Output of a DFT surrogate for materials that may not exist (not first-principles results).

We ran ML-r²SCAN+rVV10 with HSE06 band edges on A-Nd2O3(0001) grown on tetragonal GeO2(110) (remark: 4f levels left out) and found that its VBM of Nd2O3 relative to GeO2 is 1.0 eV.
We ran ML-r²SCAN+rVV10 with HSE06 band edges on trigonal SrMg2As2(10-11) grown on tetragonal Ba2ZnN2(001) and found that its VBM of SrMg2As2 relative to Ba2ZnN2 is 0.3 eV.
When tetragonal Pb2ZrTiO6(110) [perovskite (100)] grown on cubic CaO(100) is calculated with ML-r²SCAN+rVV10 with HSE06 band edges, the VBM of Pb2ZrTiO6 relative to CaO is 0.6 eV.
When rhombohedral SnSb2Te4(0001) grown on β-BaO2H2(10-1) is calculated with ML-r²SCAN+rVV10 with HSE06 band edges, the VBM of SnSb2Te4 relative to BaO2H2 is 1.8 eV.